compound	space group	functional	heat of formation [eV per atom]
Sr$_4$ZrRu$_3$Si$_4$O$_{20}$	P$\bar{1}$	ML-r²SCAN	-2.68
Mo$_4$CrSi$_3$	I4/mcm	ML-r²SCAN	-0.37
CoZn5	Cmmm	ML-r²SCAN	0.00
ZrNbAs$_3$	Pnma	ML-HSE	-0.84